Surrogate-model predictions

## monoclinic HfO2, O vacancy beside a Si_O substitution
estimated HSE06 results
remark: shallow levels aren't counted
(+6/+4) level measured from the valence band maximum: 2.1 eV